Estimates from a network trained on simulations for possibly hypothetical materials (not first-principles results)

crystal & space group & system & theory & remark & result \\
\hline
cubic MgAl2O4 & Fd-3m, No. 227 & interstitial hydrogen atom (H_i), in the growth that favours it most & ML-r2SCAN with HSE06 band edges & further charges may be stable & formation energy with Fermi level in mid gap 2.1 eV \\
Sb(0001) on top of N-terminated Ti3AlN(001) (antiperovskite type) & - & - & ML-r2SCAN+rVV10 & this method failed a lab check & work of separation 1.0 J/m² \\
orthorhombic SrCu2SnTe4 & Ama2, No. 40 & - & ML-r2SCAN+rVV10 & - & estimated band gap 0.4 eV \\
a-Ti32.56Nb0.66O66.78 & - & - & ML-r2SCAN+rVV10 & a learned potential made the glass & Young's modulus 123 GPa \\